ML estimates for possibly hypothetical materials (not first-principles results).

Task: estimate the ML-HSE06+SOC result for the junction between In0.9375Ga0.0625As and Al0.25Ga0.75As0.25Sb0.75, (001) orientation, at the in-plane lattice constant of In0.75Al0.25As (remark: this method failed a lab check).
Answer: conduction band offset of Al0.25Ga0.75As0.25Sb0.75 with respect to In0.9375Ga0.0625As 0.95 eV

Q: What does ML-HSE06+SOC give for the junction between Si0.6875Ge0.3125 and AlP, (001) orientation, at the in-plane lattice constant of GaAs (remark: this method failed a lab check)?
A: The conduction band offset of AlP with respect to Si0.6875Ge0.3125 is -0.02 eV.

Task: estimate the ML-HSE06+SOC result for the junction between In0.3125Al0.375Ga0.3125As and In0.6875Al0.25Ga0.0625As0.5P0.5, (001) orientation, at the in-plane lattice constant of GaAs (remark: this method failed a lab check).
Answer: conduction band offset of In0.6875Al0.25Ga0.0625As0.5P0.5 with respect to In0.3125Al0.375Ga0.3125As -0.09 eV

Task: estimate the ML-HSE06+SOC result for the junction between In0.25Ga0.75As0.3125Sb0.6875 and Al0.875Ga0.125Sb, (001) orientation, at the in-plane lattice constant of GaSb (remark: this method failed a lab check).
Answer: conduction band offset of Al0.875Ga0.125Sb with respect to In0.25Ga0.75As0.3125Sb0.6875 0.85 eV

Q: What does ML-HSE06+SOC give for the junction between Si0.375Ge0.625 and Al0.1875Ga0.8125As, (001) orientation, at the in-plane lattice constant of Si (remark: this method failed a lab check)?
A: The conduction band offset of Al0.1875Ga0.8125As with respect to Si0.375Ge0.625 is 0.18 eV.

Q: What does ML-HSE06+SOC give for In0.125Ga0.875N/AlN on GaN(0001) (remark: this method failed a lab check)?
A: The conduction band offset of AlN with respect to In0.125Ga0.875N is 1.70 eV.

Q: What does ML-HSE06+SOC give for the junction between InP and In0.1875Ga0.8125P, (001) orientation, at the in-plane lattice constant of AlP (remark: this method failed a lab check)?
A: The conduction band offset of In0.1875Ga0.8125P with respect to InP is 0.49 eV.

Task: estimate the ML-HSE06+SOC result for the junction between In0.8125Ga0.1875As0.375P0.625 and Al0.5625Ga0.4375As0.375Sb0.625, (001) orientation, at the in-plane lattice constant of InP (remark: this method failed a lab check).
Answer: conduction band offset of Al0.5625Ga0.4375As0.375Sb0.625 with respect to In0.8125Ga0.1875As0.375P0.625 0.87 eV